Task: estimate the ML-PBEsol result for the InAlSc₂La₂N₃ (10-12) surface (space group P-3m1).
Answer: surface formation energy 1.07 J/m^2

Q: What does ML-HSE06 + SOC give for In0.1875Ga0.8125N/Al0.875Ga0.125N on GaN(0001) (remark: this method failed a lab check)?
A: The ΔEv (In₀.₁₈₇₅Ga₀.₈₁₂₅N relative to Al₀.₈₇₅Ga₀.₁₂₅N) is 0.72 eV.

Q: What does ML-r²SCAN give for MgHg₂Ni (space group Cmce)?
A: The E_form is -0.07 eV atom⁻¹.

Task: estimate the ML-HSE06 on a learned potential's paths result for Mg migration by the vacancy mechanism in Mg4Te3S (space group P-43m) (charge: 2, path: the easiest).
Answer: migration energy ΔEm 0.67 eV

Task: estimate the ML-r2SCAN+rVV10 result for amorphous Si85Zr15 oxynitride with 37% N (remark: a learned potential made the glass).
Answer: gravimetric density 3.05 g cm⁻³

Q: What does ML-RPBE give for the SnMo₆Ta₆Mg₄SiC₉ (10-1) surface (space group P1)?
A: The ΔE_H (RPBE) is -0.56 eV.

Task: estimate the ML-HSE06 + SOC result for CdS0.25Te0.75/Cd0.5Mg0.5Te on CdTe(110) (remark: this method failed a lab check).
Answer: ΔEc (Cd₀.₅Mg₀.₅Te relative to CdS₀.₂₅Te₀.₇₅) 0.83 eV

Q: What does ML-r²SCAN give for InLu₃O₆ (space group Ia-3)?
A: The bulk modulus is 164 GPa.

Q: What does ML-r²SCAN give for W3Y on amorphous HfO2 (remark: a learned potential made the glass; this method failed a lab check)?
A: The effective work function (EWF) is 3.38 eV.

Q: What does ML-r²SCAN give for Sn₃Tc deposited on amorphous HfO₂, with 2 interfacial O atoms per nm² (remark: a learned potential made the glass)?
A: The unrelaxed work of separation is 1.30 J/m^2.

Q: What does ML-r2SCAN and PBEsol+U give for MnMg₄Se₄S (space group Imm2)?
A: The static relative permittivity is 7.3.

Q: What does ML-r2SCAN+rVV10 give for a BaSe(100) [Fm-3m]/KErS₂(10-14) [R-3m] stack (remark: this method failed a lab check)?
A: The interfacial work of separation is 0.60 J/m^2.

Task: estimate the ML-r²SCAN result for amorphous Cu75Ga25 oxide (remark: a learned potential made the glass).
Answer: static relative permittivity 12.9

Task: estimate the ML-r²SCAN result for Pb2MgS3 (space group P3) (at 300 K).
Answer: lattice thermal conductivity without isotope scattering 0.91 W m⁻¹ K⁻¹

Task: estimate the ML-r²SCAN result for GaMgBa₂ (space group Amm2).
Answer: ħω_p 2.19 eV

Q: What does ML-r2SCAN and r2SCAN+rVV10 give for CaMgSbF (space group P4/nmm)?
A: The electronic part of the relative permittivity (εel) is 6.94.